Rough figures, taken from calculations and perturbed at random.

The approximate PBE0 result for the transition level ε(+/0) measured from the VBM of the (v_O + v_O) complex in corundum (Al2O3) is 4.73 eV.
[approximate PBE0] The transition level ε(−/2−) measured from the VBM for Lu on Hf's site next to Ti on Hf's site in monoclinic HfO2 (P21/c) is about 4.45 eV.
In approximate HSE06, the acceptor ionization energy (0/−) associated with the (Zr_Ga + v_O) complex in β-Ga2O3 (remark: at or just beyond a band edge in HSE06) is 4.5 eV.
Our approximate HSE06 estimate of the acceptor ionization energy (0/−) for the N_S defect in molybdenite (MoS2) (P6_3/mmc) is about 0.30 eV.
In this work, the transition level ε(2+/+) measured from the VBM for Sr on Zr's site next to interstitial H in monoclinic ZrO2 (P21/c) (remark: the host may rearrange around Sr_Zr–H_i(+2); a lower state of Sr_Zr–H_i(+2) may be missing; the host may rearrange around Sr_Zr–H_i(+1)) at the approximate HSE06 level is about 0.45 eV.
For the (Ga_Zn + Sn_Zn) complex in ZnO, approximate PBE0 gives the transition level ε(3+/+) measured from the VBM as 1.9 eV.
If you need the transition level ε(2−/3−) measured from the VBM for the (Ti_Hf + H_i) complex in m-HfO2, approximate PBE0 gives 5.35 eV.
In approximate r2SCAN, the transition level ε(+/0) measured from the VBM associated with the (Sc_Al + Zr_Al) complex in AlN is 4.0 eV.
Question: For the (Mg_Ga + v_Ga) complex in monoclinic Ga2O3 (remark: Mg_Ga–v_Ga(+2) can rearrange into a lower defect; the host may rearrange around Mg_Ga–v_Ga(+2); Mg_Ga–v_Ga(+1) can rearrange into a lower defect; the host may rearrange around Mg_Ga–v_Ga(+1); Mg_Ga–v_Ga can rearrange into a lower defect), what is the transition level ε(2+/+) measured from the VBM in approximate PBE0? Answer: 0.79 eV.
